These calculated values have been blurred a little, so none is exact

approximate HSE06 run on β-Ga2O3 [C2/m], Zn on Ga's site next to a vacancy of O finished: thermodynamic +1/-1 level above the valence band = 2.88 eV
approximate HSE06 run on 2H-AlN, Si_Al substitution next to a Ti_Al substitution (remark: at or just beyond a band edge in HSE06) finished: -1/-2 charge-state transition energy above the VBM = 5.89 eV
approximate HSE06 run on α-Al2O3, Si-on-Al substitution directly beside Ca substituting for Al finished: E(+1/0) − E_VBM = 0.56 eV
approximate HSE06 run on alpha-quartz SiO2, nearest-neighbour configuration of the C-on-Si substitution and Mg on the Si sublattice (remark: C_Si–Mg_Si can rearrange into a lower defect) finished: ε(-1/-2) above the valence band maximum = 3.32 eV
approximate HSE06 run on HfZrO4 [Pc], N substituting for O paired with the O monovacancy at nearest-neighbour distance, an ordered alloy (remark: a level of N_O–v_O may be missing) finished: +3/+1 thermodynamic level (from VBM) = 1.17 eV
approximate HSE06 run on monoclinic ZrO2 [P21/c], single Nb atom replacing Zr adjacent to N occupying one O site (remark: N_O–Nb_Zr(+6) may not be converged; N_O–Nb_Zr(+5) may not be converged) finished: E(+6/+5) − E_VBM = 0.71 eV
approximate HSE06 run on hafnon, HfSiO4, phosphorus substituting for silicon beside boron in place of one silicon atom finished: ε(+2/+1) referenced to the valence band edge = 0.09 eV
approximate HSE06 run on bixbyite In2O3, missing In atom next to interstitial F (remark: v_In–F_i(0) can rearrange into a lower defect; the host may rearrange around v_In–F_i(0); v_In–F_i(-2) can rearrange into a lower defect; the host may rearrange around v_In–F_i(-2); v_In–F_i can rearrange into a lower defect) finished: 0/-2 level, VBM-referenced = 1.85 eV